Surrogate-model predictions

ML-estimated r2SCAN+rVV10 run on P4/mmm BaNb7O9(001) on Ibam Ba2ZnAs2(010) (remark: this method failed a lab check: work of separation) finished: work of separation (WoS) = 0.82 J/m2
ML-estimated r2SCAN+rVV10 run on cubic LaSe(100) on a trigonal Mg3Sb2(01-11) substrate (remark: this method failed a lab check: work of separation) finished: work of separation (WoS) = 0.7 J/m2
ML-estimated r2SCAN+rVV10 run on tetragonal IrO2(101) on a cubic GaN(110) substrate (remark: this method failed a lab check: work of separation) finished: work of separation (WoS) = 2.45 J/m2
ML-estimated r2SCAN+rVV10 run on cubic Nb(110) on a monoclinic Cu2SnS3(010) substrate (remark: this method failed a lab check: work of separation) finished: work of separation (WoS) = 3.29 J/m2
ML-estimated r2SCAN+rVV10 run on hexagonal WN(10-12) on a monoclinic Co2Al9(011) substrate finished: work of separation (WoS) = 4.45 J/m2
ML-estimated r2SCAN+rVV10 run on Cmcm LaRh(010) on Pm-3m TiRe(111) finished: work of separation (WoS) = 2.85 J/m2
ML-estimated r2SCAN+rVV10 run on cubic GdSb(100) on a hexagonal Tl(0001) substrate finished: work of separation (WoS) = 0.88 J/m2
ML-estimated r2SCAN+rVV10 run on Fm-3m NaBr(100) on Fm-3m SrO(100) finished: work of separation (WoS) = 0.38 J/m2
ML-estimated r2SCAN+rVV10 run on trigonal Te(10-10) on a cubic MnS(100) substrate finished: work of separation (WoS) = 0.44 J/m2
ML-estimated r2SCAN+rVV10 run on cubic YbHg(111) on a trigonal CaSb2O6(11-20) substrate (remark: this method failed a lab check: work of separation) finished: work of separation (WoS) = 2.76 J/m2
ML-estimated r2SCAN+rVV10 run on I4/mmm NbGa3(001) on P-3m1 MgO2H2(0001) (remark: this method failed a lab check: work of separation) finished: work of separation (WoS) = 0.34 J/m2
ML-estimated r2SCAN+rVV10 run on cubic Co2MnSi(110) on an orthorhombic BaPdS2(010) substrate (remark: this method failed a lab check: work of separation) finished: work of separation (WoS) = 1.46 J/m2
ML-estimated r2SCAN+rVV10 run on trigonal Te(10-10) on a tetragonal ZnGeAs2(100) substrate finished: work of separation (WoS) = 0.62 J/m2
ML-estimated r2SCAN+rVV10 run on cubic Rh2P(110) on a cubic ScPt3(111) substrate finished: work of separation (WoS) = 3.28 J/m2
ML-estimated r2SCAN+rVV10 run on Al(001) coating on CaWO4(001) (scheelite type) (remark: this method failed a lab check: a work of adhesion's change between two substrates) finished: interfacial cleavage energy = 0.55 J/m2
ML-estimated r2SCAN+rVV10 run on Pd(111) on NbSi2(11−21) (C40 structure) (remark: this method has passed no lab check, and failed one on pairs that react) finished: interfacial cleavage energy = 4.55 J/m2
ML-estimated r2SCAN+rVV10 run on cubic MgTe2(100) on a rhombohedral BaTiF6(10-10) substrate finished: work of separation (WoS) = 0.43 J/m2
ML-estimated r2SCAN+rVV10 run on cubic NdHg(111) on a cubic CoSi(111) substrate finished: work of separation (WoS) = 3 J/m2
ML-estimated r2SCAN+rVV10 run on cubic Na(111) on a tetragonal RbAgO(101) substrate (remark: this method failed a lab check: work of separation) finished: work of separation (WoS) = 0.72 J/m2
ML-estimated r2SCAN+rVV10 run on orthorhombic NiB(111) on a hexagonal CdBr2(0001) substrate (remark: this method failed a lab check: work of separation) finished: work of separation (WoS) = 0.28 J/m2
ML-estimated r2SCAN+rVV10 run on orthorhombic CaSnO3(010) on a cubic MgSe(100) substrate finished: work of separation (WoS) = 1.62 J/m2
ML-estimated r2SCAN+rVV10 run on P-4m2 AlGaAs2(100) [zincblende (110)] on F-43m BeTe(110) finished: work of separation (WoS) = 1.55 J/m2
ML-estimated r2SCAN+rVV10 run on C2/m Pt3Si(11-1) on P6/mmm YB2(10-11) finished: work of separation (WoS) = 3.51 J/m2
ML-estimated r2SCAN+rVV10 run on rhombohedral B6O(01-12) on a tetragonal CuBS2(101) substrate finished: work of separation (WoS) = 2.27 J/m2
ML-estimated r2SCAN+rVV10 run on monoclinic TaS3(10-2) on a hexagonal PtSn(10-10) substrate finished: work of separation (WoS) = 0.45 J/m2
ML-estimated r2SCAN+rVV10 run on cubic YSe(100) on a cubic TaN(100) substrate finished: work of separation (WoS) = 1.15 J/m2
ML-estimated r2SCAN+rVV10 run on Fm-3m Cu(111) on Pnnm CaCl2(100) (remark: this method failed a lab check: work of separation) finished: work of separation (WoS) = 0.41 J/m2
ML-estimated r2SCAN+rVV10 run on hexagonal Hf(10-11) on a rhombohedral InBO3(10-14) substrate (remark: this method failed a lab check: work of separation) finished: work of separation (WoS) = 3.22 J/m2
ML-estimated r2SCAN+rVV10 run on I41md TaP(103) on I4/mmm Ca4Bi2O(001) (remark: this method failed a lab check: work of separation) finished: work of separation (WoS) = 0.95 J/m2
ML-estimated r2SCAN+rVV10 run on InSe(0001) [P63/mmc] on a tetragonal BaS3(100) substrate finished: work of separation (WoS) = 0.32 J/m2
ML-estimated r2SCAN+rVV10 run on hexagonal Pt2Si3(0001) on an orthorhombic Pt3Ge2(100) substrate finished: work of separation (WoS) = 3.22 J/m2
ML-estimated r2SCAN+rVV10 run on Na(110) on Ta2O5(111) (B-type pentoxide structure) (remark: this method failed a lab check: a work of adhesion's change between two substrates) finished: interfacial cleavage energy = 1 J/m2